- rhombohedral zinc metagermanate (ZnGeO3) (R3c), copper interstitial defect (Cu_i): an ML model of the study of a defect (r2SCAN, against HSE06's band edges) (remark: further charges may be stable) defect's formation energy in mid-gap, under the growth that favours it 2.6 eV
- LaAlO3/AgNbO3, strained to LaGa0.5Sc0.5O3 (001): an ML model of a dielectric-dependent hybrid+SOC (remark: this method failed a lab check) electron barrier from the first layer into the second -2.3 eV
- monoclinic GdSI (C2/m): ML-r2SCAN+rVV10 (remark: without LO-TO splitting) top optical phonon 291 cm⁻¹
- trigonal SbZnI (P-3m1), (0001) surface: ML-r2SCAN+rVV10 work function 4.7 eV
- monoclinic IrAlS4 (P2/c): ML-DFT (r2SCAN) predicted band gap 0.5 eV
- Fm-3m HgF2(110) on C2/m In2Ge2O7(010): ML-r2SCAN+rVV10 with HSE06 band edges valence offset (film less substrate) -0.3 eV
- PrTiN2 (Pmmn), (001) surface: ML-DFT (r2SCAN) work function 2.4 eV
- triclinic CdMgCa3O5 (P1): ML-DFT (r2SCAN) shear modulus 75 GPa